Machine-learning estimates for real and hypothetical materials (not simulated directly).

ML-r2SCAN+rVV10 shifted to the HSE06 gap gives YSc<sub>24</sub>Bi<sub>7</sub>Se<sub>6</sub>S<sub>42</sub> (C2/c) a direct absorption edge (α = 1 μm⁻¹) of 2.30 eV.

ML-DFT-r2SCAN gives Y2ZnSnGe (Pmmn) an interband contribution to ε<sub>2</sub> at 1.25 eV of 23.7.

ML-r2SCAN+rVV10 gives Y<sub>3</sub>AlSe<sub>6</sub> (Cmc2<sub>1</sub>) a Pugh's ratio B/G of 2.11.

ML-r2SCAN+U gives HgCo2O4 (Fd-3m) a Debye temperature (Θ<sub>D</sub>) of 399 K.

ML-r2SCAN+rVV10 and r2SCAN gives Li<sub>2</sub>MgGeTe<sub>4</sub> (I-42m) an E<sub>b</sub> (electron polaron) of 16 meV.

ML-r2SCAN+rVV10 shifted to the HSE06 gap gives Hg4Cd5Se4S5 (C222) a n(589 nm) of 2.79.

ML-r2SCAN+U gives MgMn3O4 (P-43m) a m*<sub>DOS</sub> (electrons) of 0.32 m_e.

ML-DFT-r2SCAN gives La3H2Bi3 (Cmcm) a CIELAB lightness L* of 71.8.

ML-DFT-HSE06 gives Eu2SnMoO8 (I-4) an estimated minimum direct band gap of 2.87 eV.

ML-DFT-r2SCAN gives Sc<sub>2</sub>Ag<sub>5</sub>Al (Pbam) a Young's modulus of elasticity of 89 GPa.

ML-r2SCAN+U predicts that LaCrWO<sub>6</sub> (Pna2<sub>1</sub>) (T = 300 K) has a frequency at which the normalised accumulated lattice thermal conductivity reaches 90% of 152 cm-1.

ML-DFT-r2SCAN gives Ca<sub>2</sub>(S<sub>2</sub>O<sub>5</sub>)(SO<sub>3</sub>) (P-1) an energy spacing of the two uppermost valence bands of 0.059 eV.

ML-DFT-r2SCAN gives N<sub>6</sub>Ge<sub>2</sub>B (P-62m) a Young's modulus of elasticity of 145 GPa.

ML-DFT-r2SCAN gives LaPa<sub>7</sub>O<sub>19</sub> (R3m) an atomisation energy per atom of 7.62 eV atom⁻¹.

ML-DFT-r2SCAN predicts that Sr2CoSn3Pt2Rh2 (P-1) has an average sound velocity of 2.12 km s⁻¹.

ML-PBE0, of the electrons alone, at long wavelengths predicts that Cs<sub>2</sub>Er<sub>2</sub>Mo<sub>2</sub>SiO<sub>12</sub> (P2<sub>1</sub>2<sub>1</sub>2<sub>1</sub>) has a refractive index of 1.71.

ML-DFT-r2SCAN gives La<sub>2</sub>Yb<sub>3</sub>GeAu<sub>6</sub> (I-42m) a CIELAB lightness L* of 79.0.

ML-r2SCAN, of the electrons alone, at long wavelengths gives Fe<sub>4</sub>Ge<sub>10</sub>O<sub>23</sub>F<sub>2</sub> (P1) a birefringence magnitude of 0.051.

ML-r2SCAN+U predicts that BaAlCuBiO5 (Pnma) has a molecular-field ordering temperature of 180 K.

ML-DFT-r2SCAN gives AgPt3Ge4 (P4/mmm) a λ<sub>dip</sub> (reflectance) of 509 nm.

ML-DFT-r2SCAN predicts that TlBi(RuO4)I2 (P212121) has an I<sub>IR</sub> of the strongest band of 2012 km/mol.

ML-DFT-r2SCAN gives LaCoP (P-62m) a single-crystal elastic constant C11 of 151 GPa.

ML-r2SCAN+U predicts that PaVO<sub>5</sub> (Pbcm) has a widest phononic band gap of 80 cm-1.

ML-DFT-r2SCAN predicts that Pr5Sc2Al3 (Cmcm) has a visible light transmittance of a 10 nm film of 23.4 %.

ML-DFT-r2SCAN predicts that Gd<sub>3</sub>ZnAl<sub>7</sub> (Cmcm) has a N(E<sub>F</sub>) of 0.356 per eV per atom.

ML-DFT-r2SCAN predicts that half-Heusler TbPtSb has a single-crystal elastic constant C11 of 180 GPa.

ML-DFT-r2SCAN predicts that PdCu<sub>2</sub>In (P6/mmm) has a minimum Drude plasma frequency over polarization directions of 6.78 eV.

ML-DFT-r2SCAN gives AgBiNiSe3 (C2/c) a r²SCAN energy gap without spin-orbit interaction of 0.21 eV.

ML-DFT-r2SCAN gives BaNbIr<sub>6</sub> (P4/mmm) an interband contribution to ε<sub>2</sub> at 1.5 eV of 35.1.

ML-DFT-r2SCAN predicts that Zr19Te36 (P-3m1) has an atomisation energy per atom of 4.52 eV atom⁻¹.

ML-r2SCAN+rVV10 predicts that Li<sub>2</sub>Bi<sub>8</sub>Se<sub>13</sub> (P2<sub>1</sub>/m) has an estimated lowest direct energy gap with spin–orbit effects of 0.35 eV.

ML-DFT-r2SCAN predicts that ScZnMg (Imm2) has an interband contribution to ε<sub>2</sub> at 5 eV of 7.72.